Rough figures, taken from calculations and perturbed at random.

This section concerns a Ga vacancy paired with a B substitutional on Ga in cubic GaAs (remark: B_Ga–v_Ga can rearrange into a lower defect; v_Ga can rearrange into a lower defect), whose association energy (energy released on pairing) for E_F at the VBM in approximate HSE06 hybrid DFT is about 0.18 eV.
Our approximate r2SCAN+rVV10 with HSE06 band edges estimate of the φ_Bp for Pm-3m Ni3Ge(100) on Cmc21 Gd3GaO6(110) (remark: this method failed a lab check: a barrier's change between two metals on one substrate; 4f levels left out) is about 3.63 eV.
For reference, the approximate r2SCAN meta-GGA (0/-1) CTL above the VBM for a vanadium substitutional on Si paired with a Mg substitutional on Si in 4H-SiC is about 0.71 eV.
The short answer is that the approximate r2SCAN (VASP, on a learned potential's structure, cutoff ev: 450, mesh ang: 32) energy of segregation per defect for the Cu Σ27(115) GB with S segregated to the small-volume substitutional site is -0.33 eV.
The value we adopt for the approximate PBE0 (+2/+1) CTL above the VBM of the Li interstitial paired with a Zn substitutional on Ga in monoclinic Ga2O3 is about 0.99 eV.
In this work, the segregation energy relative to bulk silicon for Na as an interstitial at the interface of Si0.75Ge0.25 on Si(110) (1.19×10¹⁴ per cm²) (remark: the alloy is an ordered stand-in) at the approximate r2SCAN meta-GGA level is about -0.24 eV.
Within approximate r2SCAN+rVV10, the unrelaxed work of separation W_sep for the Pd(110)/InSe monolayer junction comes to 1.31 J/m².
With exchange and correlation described by approximate r2SCAN meta-GGA, the segregation energy from bulk Si0.5Ge0.5 for interstitial Cl at the Si0.5Ge0.5/Ge(001) interface (0.78 × 10¹⁴ atoms per square centimeter) (remark: the alloy is an ordered stand-in) is about 0.1 eV.
In approximate r2SCAN+rVV10 with HSE06 band edges, the hole barrier from SnO2 into Sb2Te3 associated with the SnO2(101) [P42/mnm]/Sb2Te3(0001) [R-3m] heterojunction is -2.95 eV.
In approximate r2SCAN meta-GGA, the metastable (+1/0) CTL above the VBM associated with interstitial Na in alpha-quartz SiO2 (P3221) is about 6.7 eV.
Entry for N on a lattice site in diamond-cubic Ge (Fd-3m, No. 227): approximate HSE06 hybrid DFT (+1/0) CTL above the VBM = about 0.16 eV.
[approximate HSE06 hybrid DFT] The highest saddle-point energy for solute jumps for diffusion of the Fe_B-V_B complex in BN (F-43m, No. 216, zinc-blende, 3- charge state, unpaired electrons: 1) is 2.31 eV.
According to approximate r2SCAN meta-GGA, the (+1/0) CTL above the VBM for an Al vacancy paired with a Ge substitutional on Al in alpha-Al2O3 (remark: Ge_Al–v_Al can rearrange into a lower defect) equals about 0.43 eV.
Approximate r2SCAN (VASP, relaxed, spin orbit: False) puts the dopant segregation energy referenced to the bulk for In substituting for Si in plane 2 (site 1, 4 Si neighbors) at the a-Ti0.50Si0.50/Si interface, sample 4 at -0.75 eV.
For Sb_Ge or Sb_Si at the interface between Si and the Si0.75Ge0.25(001) substrate (1.66 × 10¹⁴ atoms per square centimeter) (remark: the alloy is an ordered stand-in), approximate HSE06 hybrid DFT gives the energy for Ge-site substitution in the second Si0.75Ge0.25 atomic layer with respect to the main interfacial site as 0.03 eV.
